Estimates, from a fitted model

Each compound, then its ML-estimated band gap [electronvolts]
Li5InSe3Br2 = 3.1
Lu(IO₃)₃ = 4.2
Ge₀.₀₄Sr₀.₉₆Se = 3.6
potassium niobium gold oxide K₂NbAuO₄ = 3.3
Ge0.1Pb0.9Se0.93S0.07 = 0.28
rubidium copper titanium oxide Rb₁.₅₄Cu₃.₉₇Ti₄.₀₃O₁₆ = 1.6
Cs₀.₉₂K₀.₀₈YGeS₄ = 3.2
cadmium mercury selenide Cd₀.₂₅Hg₀.₇₅Se = 0.45